Properties predicted by machine learning for known or invented materials

CrIn (#123) by ML-r2SCAN -> imaginary dielectric function ε_2(633 nm) 19.0
Ag5CuS4 (#71) by ML-r2SCAN -> imaginary dielectric function ε_2(633 nm) 2.8
Zr3Ir2CuZnAl2 (#38) by ML-r2SCAN -> imaginary dielectric function ε_2(633 nm) 25.9
Hf2NiSi3 (P63/mmc) by ML-r2SCAN -> imaginary dielectric function ε_2(633 nm) 23.5
AcCuAsP (I4/mmm) by ML-r2SCAN -> imaginary dielectric function ε_2(633 nm) 7.6
Pd4Cu7Ag (#2) by ML-r2SCAN -> imaginary dielectric function ε_2(633 nm) 16.7
HfTiRe2N2 (Cmmm) by ML-r2SCAN -> imaginary dielectric function ε_2(633 nm) 19.8
Sr2CuPdGa (#44) by ML-r2SCAN -> imaginary dielectric function ε_2(633 nm) 10.6
MnTaS4 (Ibam) by ML-r2SCAN+rVV10 -> imaginary dielectric function ε_2(633 nm) 8.4
Zr2Nb2Cr12SiPd (#194) by ML-r2SCAN -> imaginary dielectric function ε_2(633 nm) 34.0
Hf8HgGa2C4Bi4 (#25) by ML-r2SCAN+rVV10 -> imaginary dielectric function ε_2(633 nm) 16.8
MoCr2Co9 (#123) by ML-r2SCAN -> imaginary dielectric function ε_2(633 nm) 43.1
Ba4AsN (P2/m) by ML-r2SCAN -> imaginary dielectric function ε_2(633 nm) 4.2
LaGeCuAl (#160) by ML-r2SCAN -> imaginary dielectric function ε_2(633 nm) 18.1
Cu4Rh5Zn (#123) by ML-r2SCAN -> imaginary dielectric function ε_2(633 nm) 15.2
Au4AlGa2 (#166) by ML-r2SCAN -> imaginary dielectric function ε_2(633 nm) 16.9